Estimates, from a fitted model

ML-estimated band gap [eV]:
Cs1.7Rb0.3Cd3Te4 (Ibam): 2.37
BaSr3GaO6: 4.42
Cs2AgBiBr3.79I2.21: 2.18
Cd3As1.65P0.35: 0.11
Ba2As4(SO6)3: 5.23
Tl4Ga3Si3Ag3O14: 3.12
LaP0.85As0.15O4: 7.26
CsCaI3: 5.16
NaLi2As: 1.76
KCr3P2S10: 1.50
Li2CaGeSe4: 2.49
monoclinic Rb3GaSb2 (P2_1/c): 0.96
Li2SrGeTe0.06Se3.94: 2.36
CsTaCdTe3: 0.84
LiV2Cl3O13: 2.94
Sm2(TeO4)3: 3.39
RbTb2AgSe4: 1.75
BiB2S4Cl: 2.06
LiGeS2: 2.60
ordered Sn6PtSe1.5S9.5: 1.22
monoclinic Si18H14N2O2S2 (P2_1/c): 2.04
K3Sb(AsS4)2: 2.04
Sr2La2ZnN4: 1.75
TbCuS12P4: 2.21
BaZrS0.2Se2.8: 1.25
CdSbS3: 1.91
CdAg2SnS3O: 1.80
Na2Cd3Ge2S8: 2.87
Cd3PSe7Cl13: 2.74
Bi2TeH4: 1.08
PtSe1.5S0.5: 0.84
Sn0.96Ce0.04O2: 3.95